The following values are all machine-learning estimates of the named functional's results, rather than calculations or measurements. Some random noise has been added.

Next is a layer of Co(0001) on a substrate of TiO2(101) (rutile structure) with B at an areal density of 4.0 nm^-2 sandwiched between them (remark: this method failed a lab check: a work of adhesion's change between two substrates), where surrogate r2SCAN+rVV10 puts the interfacial work of separation (both surfaces relaxed, impurity retained by the one that binds it more strongly) at 1.3 J/m².
Result for the Sc/Ge(001) heterointerface hosting the Ru interstitial (remark: an idealized interface), surrogate r2SCAN level, energy of segregation (dopant at the optimal interface site minus dopant in the semiconductor): -2.3 eV.
System: one Au atom in place of a host Ge atom as a nearest neighbour of the N_Si substitutional defect in SiGe, ordered as zinc blende (the real alloy is random) (remark: all defects neutral); functional: surrogate HSE06; binding energy: 1.4 eV.
Estimated interfacial dopant segregation energy for a substitutional Mg atom placed at the Er (hcp)-on-Si(111) interface (remark: an idealized interface) (surrogate r2SCAN): -1.8 eV.
The binding energy (energy released when two neutral defects form a neutral pair) that surrogate HSE06 assigns to Hf substituting for Al as a nearest neighbour of one Ga atom in place of a host Al atom in θ-Al2O3 is about 0.7 eV.
